Surrogate-model predictions

ML-estimated r2SCAN gives Nb migration by the vacancy mechanism in SiC (P63mc) (4H, on Si's site, paired with a vacancy of Si, charge 0) a migration barrier of 5.06 eV. ML-r2SCAN predicts that vanadium diffusing interstitially in bixbyite scandium sesquioxide (Ia-3) (doubly positive) has a migration barrier of 2.31 eV. ML-predicted HSE06 predicts that carbon diffusing interstitially in monoclinic zirconium(IV) oxide (P2_1/c) (doubly positive) has a migration barrier of 1.41 eV. estimated r2SCAN predicts that arsenic diffusing interstitially in α-quartz germanium(IV) oxide (P3_121) (singly positive) has a migration barrier of 0.98 eV.